ML-r²SCAN predicts that Al solute in Au at 500 K has a free energy of segregation to grain boundaries of -0.29 eV.

ML-r²SCAN predicts that Ta in Ni at 400 K has a free energy of segregation to grain boundaries of -0.52 eV.

ML-r²SCAN predicts that P solute in Al at 650 K has a free energy of segregation to grain boundaries of -0.58 eV.

ML-r²SCAN gives Ti in Cu at 800 K a free energy of segregation to grain boundaries of -0.42 eV.

ML-r²SCAN predicts that As solute in W at 900 K has a free energy of segregation to grain boundaries of -1.81 eV.

ML-r²SCAN gives Mn solute in Ag at 650 K a free energy of segregation to grain boundaries of -0.01 eV.

ML-r²SCAN predicts that Se solute in Mo at 850 K has a free energy of segregation to grain boundaries of -1.42 eV.

ML-r²SCAN predicts that Na solute in Ti at 550 K has a free energy of segregation to grain boundaries of -0.27 eV.

ML-r²SCAN gives Al solute in Mo at 700 K a free energy of segregation to grain boundaries of -0.23 eV.

ML-r²SCAN predicts that B solute in Au at 800 K has a free energy of segregation to grain boundaries of -0.22 eV.

ML-r²SCAN gives Cl in Co at 750 K a free energy of segregation to grain boundaries of -1.22 eV.

ML-r²SCAN predicts that Pd solute in Ru at 750 K has a free energy of segregation to grain boundaries of -0.38 eV.